According to ML-r2SCAN+rVV10, CaMg2P2 (space group P-3m1, no. 164) has a hole mass of 0.6 m_e.

At the ML-HSE level, N on O's site in Y2Si2O7 (space group C2/m) (remark: further charges may be stable) shows a transition level above valence band (0/-1) of 2.8 eV.

At the ML-r²SCAN level, the crystalline Zr3WC4–a-HfSiO4 interface, with 7 interfacial O atoms per nm² (remark: a learned potential made the glass) shows a unrelaxed work of separation of 1.4 J/m².

At the ML-RPBE level, the (01-12) surface of MgPd3Al2 (space group P-3) shows an adsorption energy of H by RPBE of -0.2 eV.

According to ML-r2SCANh, Zr3TiHg2O10 (space group P23, no. 195) has an electronic permittivity of 5.0.

At the ML-r²SCAN level, Fr2ZnO2 (space group P21/c, no. 14) shows an electron effective mass of 0.3 electron masses.

At the ML-HSE level, a Nb substitutional on Zr (Nb_{Zr}) in PbZrO3 (space group Pbam, no. 55) (remark: further charges may be stable) shows a transition level above valence band (+1/0) of 3.1 eV.

At the ML-r²SCAN level, NbMoRu12 (space group I4/mmm) shows an estimated band gap of 0.0 eV.

According to ML-r2SCAN+rVV10, Fm-3m Au (100)/R-3m RbSmO2 (10-14) (remark: this method failed a lab check) has a work of separation of 0.9 J/m².

At the ML-r²SCAN level, a NbPtSi contact to AlP (001) shows an interface energy of 1.3 J/m².

At the ML-r²SCAN level, amorphous La50Si35Ta15 oxide (remark: a learned potential made the glass) shows a formation energy of -3.4 eV/atom.

According to ML-r²SCAN, a Pt2Si contact to Ge (110) has an interface energy of 0.6 J/m².

At the ML-r²SCAN level, the CoAu–a-HfSiO4 interface (remark: a learned potential made the glass) shows a unrelaxed work of separation of 0.3 J/m².

At the ML-DD-r2SCANH with spin-orbit coupling level, CsRbMgGeTe4 (space group C2, no. 5) shows an estimated band gap of 2.2 eV.

At the ML-r²SCAN level, Ba4Y6Zr3Al9Co3Cu7 (space group P4/mmm, no. 123) shows a shear modulus of 29 GPa.

According to an ML model of a dielectric-dependent hybrid + SOC, LaYO3/Ba0.5Sr0.5HfO3 on PbZr0.25Ti0.75O3(001) (remark: this method failed a lab check) has a hole barrier from the first layer into the second of 0.5 eV.

At the ML-r2SCAN+rVV10 with HSE06 band edges level, HfSe2 monolayer contacted by Pt (110) (remark: this method failed a lab check) shows an electron barrier of 0.4 eV.

According to ML-r²SCAN, a (201) slab of Ni5Sn2 (space group Fm-3, no. 202) has a work function of 4.6 eV.

According to ML-r²SCAN, LuTi on amorphous ZrO2 with 2 O/nm² between them (remark: a learned potential made the glass) has a unrelaxed work of separation of 4.8 J/m².

At the ML-r²SCAN level, the Mn3Ir–a-HfSiO4 interface, with 2 interfacial O atoms per nm² (remark: a learned potential made the glass) shows a unrelaxed work of separation of 1.5 J/m².

According to ML-r2SCAN+rVV10, monolayer ZrS3 on Pt(111) has a unrelaxed work of separation of 1.4 J/m².

At the ML-HSE06 + SOC level, the interface of AlAs0.25P0.6875Sb0.0625 with Al0.375Ga0.625As0.75Sb0.25, strained to InAs (001) (remark: this method failed a lab check) shows a hole barrier from the first layer into the second of -0.4 eV.

According to ML-HSE06 + SOC, the interface of AlxGa1−xAs (x = 0.1875) with In0.375Ga0.625As0.5Sb0.5, strained to GaAs (001) (remark: this method failed a lab check) has a hole barrier from the first layer into the second of -0.9 eV.

At the ML-r²SCAN level, YbMg2Fe12Ge12B12 (space group P-4m2) (remark: without LO-TO splitting) shows a highest zone-center phonon of 739 cm⁻¹.

At the ML-HSE level, Sr2Sc2O5 (space group Immm, no. 71) shows an estimated band gap of 4.3 eV.

According to an ML model of a dielectric-dependent hybrid + SOC, the interface of β-(AlxGa1−x)2O3 (x = 0.75) with β-Al1.25In0.5Ga0.25O3, strained to β-Al0.5In0.25Ga1.25O3 (001) (remark: this method failed a lab check) has an electron barrier from the first layer into the second of -0.8 eV.

At the ML-r2SCAN+rVV10 level, C2/c Nb2O5(111) on Pm-3m MgAg(100) (remark: this method failed a lab check) shows a work of separation of 1.7 J/m².

At the ML-r2SCAN with HSE06 band edges level, a C substitutional on As (C_{As}) in SrSn2As2 (space group P2/m, no. 10) (remark: further charges may be stable) shows a transition level above valence band (0/-1) of 0.0 eV.

At the ML-r2SCAN+rVV10 with HSE06 band edges level, Fm-3m Ir2P (100) deposited on Fm-3m PbTe (100) (remark: this method failed a lab check) shows an electron barrier of -0.1 eV.

At the ML-r2SCAN+rVV10 with HSE06 band edges level, a Dy substitutional on Ba (Dy_{Ba}) in Ba2SrBiSb (space group Cmc21, no. 36) (remark: further charges may be stable; 4f levels left out) shows a transition level above valence band (+1/0) of 1.2 eV.

At the ML-r2SCAN+U level, LiCu(SO4)F (space group P-1, no. 2) shows a shear modulus of 28 GPa.

According to ML-r2SCAN+rVV10, amorphous Si39Ta31Al30 oxynitride with 47% N (remark: a learned potential made the glass) has a Young's modulus of 152 GPa.